ML estimates for possibly hypothetical materials (not first-principles results)

crystal; space group; functional; predicted onset above band gap [eV]
C12H16Cl4In2O6Sn; P-1; ML-r²SCAN+rVV10 shifted to the HSE06 gap; 0.084
Hg4ZnS5; R3m; ML-r²SCAN+rVV10 shifted to the HSE06 gap; 0.029